ML estimates (not first-principles results)

Within ML-r²SCAN+rVV10, Sc₃SbN₃ (Pmma, No. 51) is found to have a ΔEf of -1.73 eV per atom.
VIr₂ intermetallic (I4₁/amd, No. 141) was studied in ML-r²SCAN, where its ΔEf equals -0.51 eV per atom.